Estimates only: a machine-learned model predicted what each named method would give, and no value below is a calculation or measurement. Some random noise has been added.

The entry for a film of Ba(110) on MgSiN2(100) (β-NaFeO2 structure) with 13.5 Cl atoms per square nanometre at the interface (remark: this method failed its lab check) records the ML-predicted r2SCAN+rVV10 relaxed work of separation as 0.3 J/m².
Applied to the Cd(0001)/litharge-type SnO(001) junction incorporating F at an areal density of 7.0 nm^-2 (remark: this method failed a lab check: a work of adhesion's change between two substrates), ML-predicted r2SCAN+rVV10 gives the relaxed separation work (lower of the values for leaving the impurity on the film or on the substrate) as 0.8 J/m².
For a system consisting of Al3Sc(111) on MgF2(110) (rutile structure) with an amount of H equivalent to 3/4 ML where the two meet (remark: this method failed a lab check: a work of adhesion's change between two substrates), the ML-predicted r2SCAN+rVV10 relaxed work of separation is 0.52 J/m2.
The ML-predicted r2SCAN+rVV10 data give the work of adhesion (energy per area to part the interface into relaxed surfaces, leaving the impurity where the energy is lower) for the Co(0001)/Y2O3(110) (bixbyite structure) interface after the addition of F at a dose of 6.3e14 cm^-2 (remark: this method failed a lab check: a work of adhesion's change between two substrates) as about 1.28 J/m².
We consider a single Ni atom replacing In paired with Cl on the O sublattice at nearest-neighbour distance in In2O3, for which the ML-predicted HSE06 binding energy (separated minus paired, all defects neutral) is 1.0 eV.
Note on the 1NN complex of interstitial Mn with a single Zr interstitial in monoclinic ZrO2: pairing energy (isolated neutral defects minus neutral pair, positive if bound) with ML-predicted HSE06 is 0.21 eV.
When one Ta atom in an interstitial position and As on a host lattice site side by side in Ge is treated with ML-predicted HSE06, the neutral-state binding energy is 0.6 eV.
At the ML-predicted HSE06 level, the pair stabilization energy (energy saved by combining two neutral defects into a neutral complex) for a complex of a single Pt atom replacing Si and a single Zr interstitial at nearest-neighbour separation in Si is 1.62 eV.
For the segregation energy (best interface site versus semiconductor bulk, negative values favour pile-up) for the Be_Si substitutional defect sitting between the CaGe2 film and the Si(111) surface (remark: an idealized interface), the ML-predicted r2SCAN value is -0.9 eV.
Note on the H_i defect immediately neighbouring an interstitial C atom in SiGe, ordered as zinc blende (the real alloy is random): defect binding energy (pair and separate parts all uncharged, positive means bound) with ML-predicted HSE06 is 2.5 eV.
Applied to the Pt interstitial immediately neighbouring H at a site normally held by Ge in SiGe, ordered as zinc blende (the real alloy is random), ML-predicted HSE06 gives the defect binding energy (pair and separate parts all uncharged, positive means bound) as 4.0 eV.
